According to ML-r2SCAN+rVV10 with HSE06 band edges, a TaN(10-10) [P-6m2] contact on tetragonal BaTiO3(110) (remark: this method failed a lab check) has an electron barrier of 0.06 eV.

At the ML-HSE06 level, Si substituting for N (Si_{N}) in TiCdN2 [I-42d] (remark: further charges may be stable) shows a transition level above valence band (+1/0) of 1.43 eV.

According to ML-r2SCAN+rVV10 with HSE06 band edges, W(110) on SrO-ended SrTiO3(001) (cubic perovskite structure) has an electron barrier of 0.05 eV.

According to ML-HSE06, VP5O15 [P2_1/m] has an estimated band gap of 2.33 eV.